Wherever a method is named below, the value is a machine-learned estimate of what it would give, not a calculation or measurement. Some random noise has been added.

ML-DFT-HSE06 predicts the binding energy (positive if they attract) (between neutral defects) for an antimony dopant on a nitrogen site neighboring a phosphorus dopant on a nitrogen site in hexagonal boron nitride to be 0.87 eV.
Note on an interface between BaGe and Si (100) containing the Au_i defect (remark: an idealized interface): interfacial segregation energy with ML-DFT-r2SCAN is -3.28 eV.
Next is the tellurium–zinc complex (Te_O–Zn_i) in HfZrO4 (Pc, an ordered alloy), where ML-DFT-HSE06 puts the binding energy (positive if they attract) (between neutral defects) at 0.5 eV.
For a system consisting of substitutional Sn on the Si site at the boundary between Si (110) and a film of ScAl₃ (remark: an idealized interface), the ML-DFT-r2SCAN segregation energy per dopant atom is about -0.3 eV.
What does ML-DFT-r2SCAN give for the interfacial dopant segregation energy of B at an interstitial site at the boundary between Si (100) and a film of ScNi₂Ga (relaxed from COD 1523490) (remark: an idealized interface)? -3.3 eV.
We consider Sn at a site normally held by Si at the interface between Pt₂Si and Si (111) (remark: an idealized interface), for which the ML-DFT-r2SCAN interface segregation energy (referenced to the dopant inside the semiconductor, negative if the best interface site attracts it) is 0.1 eV.
The ML-r2SCAN+rVV10 value of the film-substrate work of separation (including relaxation, with the impurity remaining on the surface where it is more stable) for an overlayer of Ag (111) on Mo-terminated A15-structured Mo₃Si (001) with Cl impurities at 1.1e15 cm⁻² at the buried interface (remark: this method has passed no lab check, and failed one on pairs that react) is 0.80 J/m^2.
For a sulfur–zinc defect pair (S_i–Zn_i) in 4H-SiC, the ML-DFT-HSE06 Eb (positive means attraction) for neutral pair from neutral constituents is about 3.12 eV.
ML-DFT-r2SCAN | a layer of TiN (001) on a substrate of La-terminated X1 oxyorthosilicate-structured La₂SiO₅ (010) with F at 5.7 atoms per nm² sandwiched between them (remark: not checked against measurements) | relaxed separation work | 1.7 J/m^2
Density functional theory with ML-DFT-HSE06 puts the complex binding energy for neutral pair from neutral constituents (positive = bound) for a vacancy–Bi defect pair (VSi–BiSi) in alpha-quartz silica (No. 154) at 6.6 eV.
We report the ML-DFT-HSE06 complex binding energy for neutral pair from neutral constituents (positive = bound) for the complex formed by a Hf-on-Ge substitution and a Zr-on-Si substitution in zinc-blende Si0.5Ge0.5 (long-range-ordered alloy) as 2.4 eV.
This section concerns the tellurium–titanium complex (Te_Si–Tiᵢ) in silicon, whose binding energy (positive if they attract) (between neutral defects) in ML-DFT-HSE06 is 0.58 eV.
Density functional theory with ML-DFT-r2SCAN puts the relaxed separation work (lower of the values for leaving the impurity on the film or on the substrate) for the Pb (001)-on-Sn-terminated 211 MAX-structured Zr₂SnC (0001) interface carrying 2.2 F atoms per square nanometre (remark: not checked against measurements) at 0.81 J/m^2.
The short answer is that the ML-r2SCAN+rVV10 work of separation (relaxed, with the impurity staying on whichever surface gives the lower energy) for Ag (111) bonded to Ca-terminated orthorhombic perovskite-structured CaSnO₃ (010) with 9.6e14 B atoms per square centimetre in between (remark: this method failed a lab check: a work of adhesion's change between two substrates) is 1.4 J/m^2.
